{"formula": "VRh3 on BP(110)", "xc": "ML-r2SCAN with HSE06 band edges", "remark": "this method failed a lab check", "Schottky barrier to the conduction band [eV]": 1.38}
{"formula": "GaLaMg2Pt", "sg": "P4mm", "case": "(102) surface plane", "xc": "ML-DFT (r2SCAN)", "vacuum work function [eV]": 3.50}
{"formula": "Cl2PtSSe", "sg": "P1", "xc": "ML-r2SCAN+rVV10", "mh* [m0]": 1.39}
{"formula": "CaGa2Te4", "sg": "I422", "case": "Sb replacing Te", "xc": "ML-hybrid DFT (HSE06)", "remark": "further charges may be stable", "charge-state transition level (-/0) referenced to the VBM [eV]": 0.51}
{"formula": "BeGaBSe4", "sg": "I-4", "xc": "ML-DFT (r2SCAN)", "modulus of rigidity [GPa]": 42.7}
{"formula": "Li2O6PuY", "sg": "P-1", "xc": "ML-hybrid DFT (HSE06)", "electronic part of the relative permittivity (εel)": 4.28}
{"formula": "ML BiOBr on a Ta2Se electrode", "xc": "ML-r2SCAN+rVV10", "rigid work of separation [J m-2]": 0.27}
{"formula": "Al2O3–largely disordered BaW interface, with 4.5 O/nm² at the interface", "xc": "ML-DFT (r2SCAN)", "remark": "a learned potential made the glass", "unrelaxed work of adhesion [J m-2]": 2.25}
{"formula": "HfNi2Si2/GaP(110)", "xc": "ML-DFT (r2SCAN)", "interfacial energy [J m-2]": 1.07}
{"formula": "InNa3O8P2", "sg": "P21/c", "xc": "ML-DFT (r2SCAN)", "directionally averaged lattice thermal conductivity κl at 300 K for a monoisotopic composition (Peierls–Boltzmann equation, r2SCAN) [W m-1 K-1]": 1.41}
{"formula": "AgFO2Se", "sg": "P21/m", "xc": "ML-r2SCAN+rVV10", "electron band mass [m0]": 0.94}
{"formula": "hexagonal WSe2(0001) grown on tetragonal Zn3P2(001)", "xc": "ML-r2SCAN+rVV10 with HSE06 band edges", "valence band lineup (film measured from the substrate) [eV]": -0.90}
{"formula": "ML PtTe2 on a ZrTe2 electrode", "xc": "ML-r2SCAN+rVV10 with HSE06 band edges", "remark": "this method failed a lab check", "Schottky barrier to the conduction band [eV]": 0.88}
{"formula": "In2Ge2O7", "sg": "R3", "case": "(0001) surface, from the bulk band edges", "xc": "ML-hybrid DFT (HSE06)", "ionization potential [eV]": 8.75}
{"formula": "a-Sb0.53Se0.24Te0.23", "xc": "ML-r2SCAN+D3", "remark": "a learned potential made the glass", "formation energy [eV/atom]": -0.05}
{"formula": "Ti7GeO16", "sg": "P1", "xc": "ML-DFT (r2SCAN)", "bulk elastic modulus [GPa]": 202}
{"formula": "Cl3CsHg", "sg": "Pnma", "xc": "ML-r2SCAN+rVV10", "electron band mass [m0]": 0.56}
{"formula": "CsIn5S6", "sg": "P21/m", "case": "interstitial S (S_i) diffusion, path: the easiest", "xc": "ML-r2SCAN+rVV10 on a learned potential's paths", "diffusion barrier [eV]": 1.19}
{"formula": "O12S3Sb2", "sg": "P21/c", "xc": "ML-r2SCAN, quasi-harmonic to first order", "direction-averaged linear expansion coefficient αL(300 K) computed with the r2SCAN functional [ppm/°C]": 16.3}
{"formula": "Lu/AlN(10-10)", "xc": "ML-r2SCAN with HSE06 band edges", "remark": "this method failed a lab check", "Schottky barrier to the conduction band [eV]": 2.35}
{"formula": "Na6NiO20PtV6", "sg": "Pmc21", "xc": "ML-r2SCAN+U", "bulk elastic modulus [GPa]": 59}
{"formula": "HfTiZnZr", "sg": "Fmmm", "xc": "ML-DFT (r2SCAN)", "formation energy [eV/atom]": -0.09}
{"formula": "I4/mmm TiAl3(001) on F-43m ZnTe(110), fit 2", "xc": "ML-r2SCAN+rVV10 with HSE06 band edges", "remark": "this method failed a lab check", "Schottky barrier to the conduction band [eV]": 0.91}
{"formula": "CoPZr", "sg": "P-62m", "case": "(11-21) surface plane", "xc": "ML-DFT (r2SCAN)", "surface energy [J m-2]": 1.87}